Estimated by a model fitted to DFT

crystal	theory	work of separation W_sep [J/m2]
tetragonal Sr2TiO4(001) on an orthorhombic Sr2Ta2O7(010) substrate	ML-r2SCAN+rVV10	1.18